# Predictions of a model fitted to DFT for known or invented materials (not calculations)

ML-r²SCAN gives the amorphous HfSiO<sub>4</sub>–Sr<sub>3</sub>Cr interface (remark: a learned potential made the glass; this method failed a lab check) an effective work function of 3.66 eV.